Rough figures, taken from calculations and perturbed at random.

The upper bound on the 3D migration barrier obtained with approximate DFT-r2SCAN for As migration by the interstitial mechanism in InGaZnO4 (P2/m, ordered crystalline, charge +3) is about 2.8 eV.
Checked the approximate DFT-r2SCAN upper bound on the 3D migration barrier for Fe migration by the interstitial mechanism in GaN (P63mc, wurtzite, charge +2, unpaired electrons: 4) and got 1.11 eV.
For Si migration by the vacancy mechanism in TaN (P-6m2, WC-type, on Ta's site, paired with a vacancy of Ta), the approximate DFT-r2SCAN upper bound on the 3D migration barrier is about 4.6 eV.
Within approximate DFT-r2SCAN, the upper bound on the 3D migration barrier for migration of the Cu$_\text{Be}$–V$_\text{Be}$ pair in wurtzite BeO (P6$_3$mc, doubly negative, unpaired electrons: 1) comes to about 2.27 eV.
With the approximate DFT-r2SCAN functional, the upper bound on the 3D migration barrier for interstitial chromium diffusion in ordered zinc-blende In$_{0.5}$Ga$_{0.5}$As (P$\bar{4}$m2, singly positive, unpaired electrons: 5) works out to about 0.33 eV.
Turning to As migration by the interstitial mechanism in HfO2 (Pca21, polar orthorhombic, charge -1), the approximate DFT-r2SCAN (0 1 0) in-plane migration barrier (upper bound) amounts to about 1.02 eV.
